Surrogate-model predictions

Im-3m Cr(100) on P-3m1 Ac2O3(01-11) by surrogate r2SCAN+rVV10 (remark: this method failed a lab check: work of separation) => separation work 1 J/m²
cubic LaPd<sub>3</sub>(111)/tetragonal AuI(001) junction by surrogate r2SCAN+rVV10 (remark: this method failed a lab check: work of separation) => separation work 0.9 J/m²
Fm-3m ZrN(100) on Fm-3m CaF2(111) by surrogate r2SCAN+rVV10 (remark: this method failed a lab check: work of separation) => separation work 1 J/m²
tetragonal YSi<sub>2</sub>(001)/C15 PrPt<sub>2</sub>(111) junction by surrogate r2SCAN+rVV10 => separation work 3.2 J/m²